A neutral Al vacancy in Al3Mn4Te4 in Immm (Al-rich) was studied in ML-r2SCAN meta-GGA, where its E_f equals 0.53 eV.

tetragonal TiV4C in I4/mmm, tetragonal was studied in ML-r2SCAN meta-GGA, where its incompressibility equals 182 GPa.